The following values are all machine-learning estimates of the named functional's results, rather than calculations or measurements. Some random noise has been added.

This section concerns Ag(001) deposited over 4.6 atoms of F per square nanometre on PtCoO2(01-12) (remark: not checked against measurements), whose impurity-modified work of separation in ML-estimated r2SCAN meta-GGA is about 1.22 J m-2.
The entry for a film of Ag(111) on Ta3N5(011) with H at 7.1 atoms per nm² at the interface (remark: this method failed its lab check) records the ML-estimated r2SCAN+rVV10 relaxed separation work (lower of the values for leaving the impurity on the film or on the substrate) as 0.6 J m-2.
Modelling Ru(0001)/RuO2(101) with Cl at 1/2 monolayer coverage between film and substrate (remark: this method has passed no lab check, and failed one on pairs that react) with ML-estimated r2SCAN+rVV10, one finds that the relaxed work of adhesion is 0.6 J m-2.
Question: For the interface between Al3Sc(111) and IrO2(110) containing 10.0 atoms of Cl per square nanometre (remark: not checked against measurements), what is the relaxed interfacial work of separation in ML-estimated r2SCAN meta-GGA? Answer: 2.2 J m-2.
Entry for the Ti(0001)/Bi2O3(-101) stack with an amount of Cl equivalent to 0.20 ML between the layers (remark: not checked against measurements): ML-estimated r2SCAN meta-GGA film-substrate work of separation (including relaxation, with the impurity remaining on the surface where it is more stable) = 4.18 J m-2.
Next is a film of Co(0001) on Al-terminated V2AlC(0001) with B at a dose of 1.2e15 cm^-2 at the interface (remark: not checked against measurements), where ML-estimated r2SCAN meta-GGA puts the relaxed separation work (lower of the values for leaving the impurity on the film or on the substrate) at 3.37 J m-2.
For the relaxed interfacial work of separation for Ni(111) in contact with Y2SiO5(-111) across an interface containing 2.6 atoms of Cr per square nanometre (remark: not checked against measurements), the ML-estimated r2SCAN meta-GGA value is 1.8 J m-2.
Here the work of separation after relaxation for the Ni(001)-on-PdCoO2(01-12) interface carrying Si at a dose of 1.1e15 cm^-2 (remark: this method has passed no lab check, and failed one on pairs that react) is given by ML-estimated r2SCAN+rVV10 as 3.1 J m-2.
For reference, the ML-estimated r2SCAN+rVV10 work of adhesion (energy per area to part the interface into relaxed surfaces, leaving the impurity where the energy is lower) for the Ti(0001)/NbO(110) interface with Cl at a coverage of 1/3 ML (remark: this method has passed no lab check, and failed one on pairs that react) is 2.7 J m-2.
For reference, the ML-estimated r2SCAN meta-GGA relaxed work of separation (impurity left on the energetically preferred surface) for Ir(001) deposited over a sheet density of 1.0e15 H atoms per cm² on corundum-type Al2O3(0001) (remark: not checked against measurements) is about 0.5 J m-2.
Evaluating the interfacial work of separation for Pt(111) in contact with tetragonal zirconia-type ZrO2(001) across an interface containing 3.9e14 C atoms per square centimetre (remark: this method failed a lab check: a work of adhesion's change between two substrates) with ML-estimated r2SCAN+rVV10 gives about 1.07 J m-2.
Note that the ML-estimated r2SCAN+rVV10 relaxed work of adhesion for the Pd(111)-on-BaO(001) interface carrying Zr impurities at 4.7e14 cm⁻² (remark: this method failed a lab check: a work of adhesion's change between two substrates) is about 1.62 J m-2.
In this work, the relaxed film-substrate work of separation for the CuAu(101)/NaF(001) interface after the addition of 11.2 Mg atoms per square nanometre (remark: this method failed a lab check: a work of adhesion's change between two substrates) at the ML-estimated r2SCAN+rVV10 level is 0.6 J m-2.
Modelling an interface holding 3.1 atoms/nm² of S between Sn(100) and W2C(111) (remark: not checked against measurements) with ML-estimated r2SCAN meta-GGA, one finds that the film-substrate work of separation (including relaxation, with the impurity remaining on the surface where it is more stable) is 0.90 J m-2.
Method: ML-estimated r2SCAN+rVV10; property: relaxed work of adhesion; structure: an overlayer of AgMg(110) on bixbyite-type In2O3(110) with 7.6e14 atoms/cm² of O at the buried interface (remark: this method failed a lab check: a work of adhesion's change between two substrates); value: 1.3 J m-2.
